non-crystalline In₂O₃/K₂O-doped WO₃ (15.2 mol% In₂O₃ and 1.8 mol% K₂O) by ML-r2SCAN+rVV10 (remark: a learned potential made the glass) -> energy of formation -2.18 eV atom⁻¹
MgTiO₃(0001) on GeSe(001) by ML-r2SCAN+rVV10 with HSE06 band edges -> VBO (MgTiO₃ relative to GeSe) -2.47 eV
Cs₂K₂HfZrSe₆ (space group Pnma) by ML-HSE06 -> electronic part of the relative permittivity (ε_el) 4.58
FrCo₂H₆ (space group Imma) by ML-r2SCAN+U -> enthalpy of formation -0.08 eV atom⁻¹
Ge2BiO2 (space group I4/mmm), Bi and Ge on each other's sites, charge: 0 by ML-r2SCAN -> formation energy of a close antisite pair 0.56 eV
As(0001) contact to single-layer SnS by ML-r2SCAN+rVV10 with HSE06 band edges (remark: this method failed a lab check) -> Schottky barrier height for electrons 1.24 eV
non-crystalline Al₂O₃-ZrO₂-La₂O₃ (41.3 mol% ZrO₂ and 15.1 mol% La₂O₃, balance Al₂O₃) by ML-r2SCAN+rVV10 (remark: a learned potential made the glass) -> Young's modulus E 122 GPa
ScGa₅(213̄2) surface (space group P6/mmm) by ML-r2SCAN+rVV10 -> vacuum work function 4.24 eV